A fitted model's guesses for possibly hypothetical materials (not simulated directly):

| formula | space group | method | remark | highest Γ-point phonon frequency [cm-1] |
|---|---|---|---|---|
| In7Cu8Si3Sn7 | P4/nmm | ML-r2SCAN | without LO-TO splitting | 288 |
| FeTiF6 | P-1 | ML-r2SCAN+U | without LO-TO splitting | 636 |
| Cs14Cu3Te8S3Cl43 | Fmm2 | ML-r2SCAN | without LO-TO splitting | 402 |
| rubidium tetrafluoroborate | Pnma | ML-r2SCAN | without LO-TO splitting | 1158 |
| CoAlSi | Pnma | ML-r2SCAN | without LO-TO splitting | 440 |
| Sm2ZrS5 | Pnma | ML-r2SCAN | without LO-TO splitting | 357 |
| Fe2ZrO5 | C2/c | ML-r2SCAN+U | without LO-TO splitting | 745 |
| HoAl3(ScO3)4 | R32 | ML-r2SCAN | without LO-TO splitting | 752 |
| K3TaS4 | Pnma | ML-r2SCAN+rVV10 | without LO-TO splitting | 452 |
| Ba3Al2Ge2 | Immm | ML-r2SCAN | without LO-TO splitting | 350 |
| Rb3TlRuF9 | R3 | ML-r2SCAN | without LO-TO splitting | 568 |
| calcium metatantalate | R3 | ML-r2SCANh | without LO-TO splitting | 931 |
| MgCo2V2O8 | C2/m | ML-r2SCAN+U | without LO-TO splitting | 885 |
| garnet-type Ca3In2Ge3O12 | - | ML-r2SCANh | without LO-TO splitting | 827 |
| Si6Bi6Te2O25 | P1 | ML-HSE06 | without LO-TO splitting | 1097 |
| Sr4Al3InBi2Pd10 | P-6m2 | ML-r2SCAN | without LO-TO splitting | 297 |
| La4N2S3 | Pnnm | ML-r2SCAN | without LO-TO splitting | 553 |
| BaLaY3Si3O13 | P21 | ML-r2SCAN | without LO-TO splitting | 1008 |
| AlIn6SbTe2Pd2O6 | P-3m1 | ML-r2SCAN | without LO-TO splitting | 695 |
| Ca6AlP5 | P63/mcm | ML-r2SCANh | without LO-TO splitting | 480 |
| BaP2 | Pc | ML-r2SCAN+rVV10 | without LO-TO splitting | 425 |
| Ti3PbO8 | P2 | ML-HSE06 | without LO-TO splitting | 817 |
| Ca3Pt2Zn2As4 | P-3m1 | ML-r2SCAN | without LO-TO splitting | 244 |
| Ba4P2S | I-42d | ML-r2SCAN+rVV10 | without LO-TO splitting | 224 |